# Neural-network predictions for real and hypothetical materials (not first-principles results)

[ML-r²SCAN+rVV10] glassy aluminum silicon strontium hafnium oxide (Al0.69Si0.16Sr0.09Hf0.06O1.565) (remark: a learned potential made the glass): mass per unit volume = 3.58 g/cm^3
[ML-r2SCAN] Ba2SrGe2O7 in I4/mmm, No. 139: high-frequency dielectric constant ε∞ (r2SCAN) = 4.12
[ML-r2SCAN] Li2Ga in P6/mmm, No. 191: bulk modulus = 36.0 GPa
[ML-r2SCAN] Ba9HfZn13Ge7 in C2/m, No. 12: bare plasma frequency ωpl = 1.80 eV
[ML-r²SCAN+rVV10 with HSE06 band edges] Fm-3m SrS(100) on I-42d SiO2(100), fit 2: valence-band offset (SrS minus SiO2) = 2.98 eV
[ML-r²SCAN+rVV10] Im-3m Li(110) on a Ccce AuSn4(001) substrate (remark: this method failed a lab check): work of separation per unit area = 1.64 J/m²
[ML-r2SCAN] glassy HfLaAlON (28.3 at.% Hf, 6.1 at.% La, 3.8 at.% Al, 42 at.% O and 19.7 at.% N) (remark: a learned potential made the glass): static dielectric constant ε0 = 22.2
[ML-HSE06 + spin-orbit coupling] InGaAs (In fraction 0.625)/MgSeTe (Te fraction 0.875) heterostructure grown on ZnTe(001) (remark: this method failed a lab check): conduction-band offset (MgSe0.125Te0.875 minus In0.625Ga0.375As) = 1.72 eV
[ML-r2SCAN] Ir3Sn in P63/mmc, No. 194, single Ir ↔ Sn site swap, charge: 0: energy required to interchange two atoms on nearby lattice sites = 1.46 eV
[ML-r²SCAN with HSE06 band edges] Ga4SrS7 in Pc, Mg on Ga's site (remark: further charges may be stable): (0/-) thermodynamic transition level above the valence band edge = 0.91 eV
[ML-r2SCAN] crystalline HfWC2/HfSiO4 stack (remark: a learned potential made the glass): unrelaxed W_sep = 1.34 J/m²
[ML-r²SCAN+rVV10] Pd(001)/Mo2C(101) (ζ-Fe2N structure) interface (remark: this method failed a lab check): interface separation energy = 4.10 J/m²